Output of a DFT surrogate:

tetragonal Ca8PNF10 in No. 82 was studied in ML-DFT-r2SCAN (remark: without LO-TO splitting), where its highest phonon wavenumber at q = 0 (without LO–TO splitting) equals 478 cm-1.
Within ML-r2SCAN+rVV10, amorphous 92SiO2–8HfO2 (mol%) (remark: a learned potential made the glass) is found to have a formation energy per atom (E_form) of -3.02 eV atom⁻¹.
Within ML-r2SCAN+rVV10, monoclinic Cs5H4Br in No. 12 is found to have a ΔEf of -0.61 eV atom⁻¹.
Within ML-r2SCAN with HSE06 band edges, substitutional silicon on the arsenic site in rhombohedral Ba3(AsO4)2 in No. 166 (remark: further charges may be stable) is found to have an E(0/-1) - E_VBM of 1.60 eV.
Within ML-r2SCAN+D3, amorphous As13Sb11Si7Te51Se18 (remark: a learned potential made the glass) is found to have a formation energy per atom (ΔEf) of -0.01 eV atom⁻¹.
One vanadium and one molybdenum atom with their lattice sites swapped in monoclinic V2MoO8 in No. 8 (charge: 0) was studied in ML-DFT-r2SCAN, where its antisite pair formation energy (nearby sites) equals 0.10 eV.
a Cu(110) [Fm-3m]/SiO2(10-10) [P3221] Schottky contact was studied in ML-r2SCAN+rVV10 with HSE06 band edges (remark: this method failed a lab check), where its electron barrier height equals 3.88 eV.
Within ML-r2SCAN+rVV10, orthorhombic Hf3Zr9O4 in No. 63 is found to have a bulk elastic modulus of 153 GPa.